ML-r2SCAN+rVV10 gives the (111) surface plane of cesium selenide Cs2Se in Fm-3m (from the bulk band edges) an ionisation energy of 2.8 eV.
ML-DFT (r2SCAN) gives a Ca2(BO3)Cl(01-12) slab in P3m1 (from the bulk band edges) an ionisation energy of 5.7 eV.
ML-hybrid DFT (HSE06) gives the (11-20) surface plane of magnesium indium gallium oxide MgInGaO4 in R3m (from the bulk band edges) an ionisation energy of 6.9 eV.
ML-r2SCAN+U gives the (010) surface of Ca2AsSbO6 in P21/c (from the bulk band edges) an ionisation energy of 5.4 eV.
ML-hybrid DFT (HSE06) gives the (010) surface of Cu2SiS3 in Cc (from the bulk band edges) an ionisation energy of 5.9 eV.
ML-DFT (r2SCAN) predicts that a LiCuSi2B12(100) slab in P-1 (from the bulk band edges) has an ionisation energy of 5.1 eV.
ML-hybrid DFT (HSE06) predicts that a Ba3TeSe3(111) slab in Fmmm (from the bulk band edges) has an ionisation energy of 4.6 eV.
ML-DFT (r2SCAN) gives the (100) surface plane of barium magnesium silicide BaMgSi in Pnma (from the bulk band edges) an ionisation energy of 1.7 eV.
ML-hybrid DFT (HSE06) predicts that the (10-10) surface of Eu4OCl6 in P63mc (from the bulk band edges) has an ionisation energy of 4.4 eV.
ML-DFT (r2SCAN) predicts that a KGa(CO3)2(0001) slab in R-3 (from the bulk band edges) has an ionisation energy of 4.8 eV.
ML-r2SCAN+rVV10 predicts that the (111) surface plane of cesium telluride Cs2Te in Fm-3m (from the bulk band edges) has an ionisation energy of 3.1 eV.
ML-r2SCAN+rVV10 gives the (001) surface of P8HBi4O2Rb in P21/c (from the bulk band edges) an ionisation energy of 4.0 eV.
ML-r2SCAN+rVV10 gives an AgCu2AsS4(100) slab in I-4 (from the bulk band edges) an ionisation energy of 5.5 eV.
ML-r2SCAN+rVV10 gives the (0001) surface of K6CdP2Te in R-3m (from the bulk band edges) an ionisation energy of 2.6 eV.
ML-hybrid DFT (HSE06) predicts that a Na4WO2N2(110) slab in P-1 (from the bulk band edges) has an ionisation energy of 4.2 eV.
ML-DFT (r2SCAN) predicts that the (114) surface of CuAl3P2Se2 in P-4m2 (from the bulk band edges) has an ionisation energy of 5.2 eV.